Properties predicted by machine learning for known or invented materials (not calculations)

When Cr (110) deposited on corundum-structured Ga2O3 (11−20) is calculated with ML-r2SCAN+rVV10 (remark: this method failed a lab check), the work of interfacial separation per unit area is 2.81 J/m².
When Ir (001) deposited on Mo-terminated MoC (0001) is calculated with ML-r2SCAN+rVV10 (remark: this method failed a lab check), the work of interfacial separation per unit area is 6.24 J/m².
We ran ML-r2SCAN+rVV10 on Pb (111) deposited on BaO (110) (remark: this method failed a lab check) and found that its work of interfacial separation per unit area is 0.84 J/m².
We ran ML-r2SCAN+rVV10 on Ni(111) on N-ended Ta2N(0001) (ε-Fe2N structure) (remark: this method failed a lab check) and found that its work of interfacial separation per unit area is 2.76 J/m².
We ran ML-r2SCAN+rVV10 on In(101) on Si2N2O(110) (sinoite structure) (remark: this method failed a lab check) and found that its work of interfacial separation per unit area is 1.11 J/m².
We ran ML-r2SCAN+rVV10 on AgMg (110) deposited on LiF (001) (remark: this method failed a lab check) and found that its work of interfacial separation per unit area is 0.29 J/m².
When TiAl(101) on SnO2-ended BaSnO3(001) (cubic perovskite structure) is calculated with ML-r2SCAN+rVV10 (remark: this method failed a lab check), the work of interfacial separation per unit area is 2.82 J/m².
When Rh (111) deposited on PbWO4 (001) is calculated with ML-r2SCAN+rVV10 (remark: this method failed a lab check), the work of interfacial separation per unit area is 0.98 J/m².
We ran ML-r2SCAN+rVV10 on Cu (001) deposited on CaZrO3 (001) (remark: this method failed a lab check) and found that its work of interfacial separation per unit area is 1.19 J/m².
When In (101) deposited on YTaO4 (010) is calculated with ML-r2SCAN+rVV10 (remark: this method failed a lab check), the work of interfacial separation per unit area is 0.39 J/m².
When Bi(0001) on B-ended HfB2(0001) (aluminium diboride structure) is calculated with ML-r2SCAN+rVV10 (remark: this method failed a lab check), the work of interfacial separation per unit area is 1.44 J/m².
We ran ML-r2SCAN+rVV10 on Cr (110) deposited on IrO2 (101) (remark: this method failed a lab check) and found that its work of interfacial separation per unit area is 4.45 J/m².
We ran ML-r2SCAN+rVV10 on AgMg (110) deposited on V2C (111) (remark: this method failed a lab check) and found that its work of interfacial separation per unit area is 2.34 J/m².
We ran ML-r2SCAN+rVV10 on Bi (0001) deposited on α-cristobalite-structured SiO2 (001) (remark: this method failed a lab check) and found that its work of interfacial separation per unit area is 0.75 J/m².
When Tl(0001) on TaSi2(11−21) (C40 structure) is calculated with ML-r2SCAN+rVV10 (remark: this method failed a lab check), the work of interfacial separation per unit area is 1.39 J/m².
We ran ML-r2SCAN+rVV10 on Cu3Au (111) deposited on β-gallia-structured Ga2O3 (010) (remark: this method failed a lab check) and found that its work of interfacial separation per unit area is 1.58 J/m².